Machine-learning estimates, not calculations

compound & space group & case & theory & migration barrier [eV] \\
\hline
orthorhombic NiSi & No. 62 & Si-vacancy-assisted migration of Si-site Pd & estimated r²SCAN & 1.7 \\
zincblende ZnTe & No. 216 & Zn-vacancy-assisted migration of Zn-site Fe, q = 0 & ML-predicted r²SCAN & 1.31 \\
wurtzite BeO & No. 186 & Be-vacancy-assisted migration of Be-site Sc, q = -1 & ML-r²SCAN & 2.33 \\
bixbyite Sc$_2$O$_3$ & No. 206 & Sc-vacancy-assisted migration of Sc-site Re, q = -2 & ML-predicted r²SCAN & 3.21 \\
GaAs & F-43m & I migration by the vacancy mechanism, zinc-blende, on As's site, paired with a vacancy of As, charge +1 & surrogate r²SCAN & 2.94 \\
AlAs & F-43m & Ta migration by the interstitial mechanism, zinc-blende, charge +1 & surrogate r²SCAN & 1.77 \\
Al2O3 & C2/m & Ru migration by the interstitial mechanism, θ-phase, charge +2 & ML-estimated r²SCAN & 1.24 \\
rutile SnO$_2$ & No. 136 & migration of the As interstitial, q = +1 & ML-r²SCAN & 0.73 \\
zincblende BAs & No. 216 & B-vacancy-assisted migration of B-site Ge, q = -1 & ML-HSE & 3.76 \\
Ta & Im-3m & Be migration by the vacancy mechanism, bcc, on Ta's site, paired with a vacancy of Ta & ML-r²SCAN & 1.03 \\
bulk 2H-WSe$_2$ & No. 194 & migration of the vanadium interstitial, q = +2 & ML-predicted HSE & 1.47 \\
bixbyite Y$_2$O$_3$ & No. 206 & O-vacancy-assisted migration of O-site Se, q = +2 & estimated r²SCAN & 1.92 \\
wurtzite ZnO & No. 186 & O-vacancy-assisted migration of O-site Se, q = +2 & ML-estimated r²SCAN & 1.7 \\
LiTaO3 & R3c & Si migration by the interstitial mechanism, rhombohedral, charge +4 & ML-predicted r²SCAN & 2.43 \\
α-quartz GeO$_2$ & No. 152 & migration of the N interstitial, q = -3 & ML-r²SCAN & 1.62 \\
zincblende GaSb & No. 216 & migration of the Ta interstitial, q = +3 & ML-predicted HSE & 1.51 \\